Estimates from a network trained on simulations

an ML model of a dielectric-dependent hybrid + SOC predicts that the β-Al1.25In0.25Ga0.5O3/β-(Al0.375Ga0.625)2O3 heterojunction grown on β-Lu2O3(010) (remark: this method failed a lab check) has a conduction band offset ΔE_c (positive if lower in β-Al1.25In0.25Ga0.5O3) of 0.0 eV.
ML-r2SCAN with HSE06's shift gives amorphous Si55Al45 oxynitride with 62% N (remark: a learned potential made the glass; this method failed a lab check) an estimated optical band gap (Tauc) of 4.9 eV.
ML-r2SCAN+rVV10 with HSE06 band edges predicts that 1L MoTe2 contacted by Tl(0001) (remark: this method failed a lab check) has an electron Schottky barrier of 0.4 eV.
ML-r2SCAN+rVV10 with HSE06 band edges gives a SrO(100) (Fm-3m)/Ta3N5(110) (Cmcm) heterostructure a valence band offset ΔE_v (positive if lower in Ta3N5) of -1.4 eV.